Mg$_{0.375}$Cd$_{0.125}$Zn$_{0.5}$O/In$_{0.0625}$Al$_{0.75}$Ga$_{0.1875}$N, (10$\bar{1}$0) orientation, at the in-plane lattice constant of Mg$_{0.3125}$Zn$_{0.6875}$O by ML-HSE06+SOC (remark: this method failed a lab check) => hole barrier from the first layer into the second 0.09 eV
InGaP (In fraction 0.5)/In$_{0.5}$Al$_{0.375}$Ga$_{0.125}$As, (110) orientation, at the in-plane lattice constant of In$_{0.25}$Ga$_{0.75}$P by ML-HSE06+SOC (remark: this method failed a lab check) => hole barrier from the first layer into the second -0.51 eV
InPSb (Sb fraction 0.0625)/In$_{0.8125}$Al$_{0.125}$Ga$_{0.0625}$P, (001) orientation, at the in-plane lattice constant of InP by ML-HSE06+SOC (remark: this method failed a lab check) => hole barrier from the first layer into the second 0.20 eV
InAs0.375P0.625/Al0.1875Ga0.8125Sb on GaSb(001) by ML-HSE06+SOC (remark: this method failed a lab check) => hole barrier from the first layer into the second -0.63 eV
In$_{0.625}$Al$_{0.25}$Ga$_{0.125}$As/AlGaSb (Al fraction 0.6875), (001) orientation, at the in-plane lattice constant of GaSb by ML-HSE06+SOC (remark: this method failed a lab check) => hole barrier from the first layer into the second -0.33 eV
Ge/AlGaAs (Al fraction 0.375), (001) orientation, at the in-plane lattice constant of GaAs by ML-HSE06+SOC (remark: this method failed a lab check) => hole barrier from the first layer into the second 0.81 eV
HgMgSe (Hg fraction 0.3125)/InAlAs (In fraction 0.4375), (110) orientation, at the in-plane lattice constant of InAs by ML-HSE06+SOC (remark: this method failed a lab check) => hole barrier from the first layer into the second -0.94 eV
GaAs/Al0.4375Ga0.5625As0.9375Sb0.0625 on In0.43Ga0.57As(001) by ML-HSE06+SOC (remark: this method failed a lab check) => hole barrier from the first layer into the second 0.18 eV